Machine-learning estimates, not calculations

ML-r2SCAN+rVV10 predicts that hexagonal Sc5Si3 (0001) covered by cubic Al (100) has an interfacial work of separation of 2.46 J/m2.